ML-DFT (r2SCAN) gives Ag8HfNb3 in P3m1, #156 an elastic shear modulus of 45.7 GPa.
ML-DFT (r2SCAN) predicts that K7N3Ni2 in C2/c, #15 has an elastic shear modulus of 7.4 GPa.
ML-DFT (r2SCAN) predicts that In2La3Ta in P-3m1, #164 has an elastic shear modulus of 23.0 GPa.
ML-DFT (r2SCAN) predicts that AlCuEr in P-62m, #189 has an elastic shear modulus of 46.7 GPa.